Source of all values: a machine-learned model estimating the named method's output, not calculations or measurements. Some random noise has been added.

The short answer is that the ML-r2SCAN best-site segregation energy for substitutional Ga where NbSi2 (CrSi2 type) meets Ge(110) (remark: an idealized interface) is about 0.0 eV.
ML-r2SCAN dopant segregation energy (positive if the dopant prefers the semiconductor interior to every interface site) for the Cu (fcc)/Si(110) heterointerface hosting a single Zr interstitial (remark: an idealized interface): -1.7 eV.
Checked the ML-r2SCAN segregation energy (best interface site versus semiconductor bulk, negative values favour pile-up) for Sb occupying one Si site at the interface of Hf (hcp) on Si(001) (remark: an idealized interface) and got -0.91 eV.
For a system consisting of one Cl atom in an interstitial position at the interface that SiGe(110) forms with Sb (arsenic type) (remark: an idealized interface), the ML-r2SCAN segregation energy (best interface site versus semiconductor bulk, negative values favour pile-up) is -3.3 eV.
With ML-r2SCAN, the solute segregation energy (energy with the dopant at its preferred interface site less that with it in the semiconductor) for the N_Si substitutional defect where BaGe6 (relaxed from COD 4341768) meets Si(110) (remark: an idealized interface) is about -1.94 eV.
For an interface between Er (hcp) and Si(111) containing the C_i defect (remark: an idealized interface), the segregation energy per atom (most stable interface position minus a position inside the semiconductor) at the ML-r2SCAN level of theory is -3.6 eV.
Note on a substitutional Be atom at the interface that SiGe(110) forms with YPb2 (remark: an idealized interface): dopant segregation energy (best interface site relative to the semiconductor interior, negative if the interface is preferred) with ML-r2SCAN is -0.58 eV.
At the ML-r2SCAN level, the interfacial dopant segregation energy for Zn occupying one Si site in the interfacial region of amorphous Zr0.7La0.3O1.85/Si(001) (remark: an idealized interface; a learned potential made the glass) is 0.02 eV.
The ML-r2SCAN value of the minimum segregation energy (interface minus semiconductor interior, at the most favourable site) for the Pd2Ge (Fe2P type)/Si(111) heterointerface hosting the Fe interstitial (remark: an idealized interface) is -1.7 eV.
In the case of an interstitial Cr atom at the interface between Er5Si3 and Si(001) (remark: an idealized interface), the segregation energy (energy change on moving the dopant from inside the semiconductor to its most stable interface site) from ML-r2SCAN is -2.36 eV.
